Calculated results with some random noise added

α-gallium nitride, Be_Ga-Sn_Ga associate by approximate hybrid DFT (HSE06) → binding energy (positive if they attract) (between neutral defects) 3.51 eV
monoclinic hafnium oxide, F_O-Zr_Hf associate by approximate hybrid DFT (HSE06) → binding energy (positive if they attract) (F_O(0) + Zr_Hf(0) → F_O–Zr_Hf(0)) 0.17 eV
diamond cubic Si [Fd-3m], Ge on Si's site next to interstitial Si by approximate hybrid DFT (HSE06) → binding energy (positive if they attract) (between neutral defects) 0.03 eV